Rough figures, taken from calculations and perturbed at random.

We consider the InAlSb (6.25% In)–GaSb heterointerface, coherently strained to (001)-oriented In0.0625Al0.9375Sb, for which the approximate HSE06+SOC VBO (first layer − the second layer) is -0.7 eV.
With exchange and correlation described by approximate r²SCAN, the maximum saddle-point energy of jumps in which the solute moves for diffusion of oxygen-site sulfur via oxygen vacancies in tetragonal stannous oxide (No. 129, neutral) (remark: The lowest form's or the saddle's largest moves, in the smaller cell and then in HSE06, add up to over 0.8 Å, so HSE06's value is less sure) is about 1.17 eV.
Result for interstitial tin (Sn_{i}) diffusion in zinc-blende ZnSe (No. 216, neutral), approximate r²SCAN level, 3D migration barrier: 0.7 eV.
We consider 1L-WSe2/1L-MoSSe (remark: this method failed a lab check: barrier for holes), for which the approximate r²SCAN+rVV10 with HSE06 band edges VBO (bottom layer − the top layer) is about -0.4 eV.
If you need the impurity transfer energy from bulk GaN to bulk Al0.25Ga0.75N for interfacial N-site O in the Al0.25Ga0.75N/GaN(0001) heterostructure (2.85×10¹⁴ per cm²), approximate r²SCAN gives about -0.01 eV.
Estimated dopant–vacancy binding energy (positive for a bound pair) for diffusion of ruthenium-site zirconium via ruthenium vacancies in hcp ruthenium metal (No. 194) (approximate r²SCAN): 0.50 eV.
The work of interfacial separation that approximate r²SCAN+rVV10 assigns to cubic TaN(100) on top of HfSiO4(110) (remark: this method failed a lab check: work of separation) is about 1.61 J m-2.
For a MgTa2O6(100)/PbBrF(001) stack, the VBO (film − the substrate) expected from approximate r²SCAN+rVV10 with HSE06 band edges is -0.30 eV.
According to approximate r²SCAN, the bulk-to-interface segregation energy ΔE_seg (In0.25Ga0.75As bulk reference) for interfacial As-site Bi in the In0.25Ga0.75As/GaAs(001) heterostructure (1.56×10¹⁴ per cm²) equals about 0.0 eV.
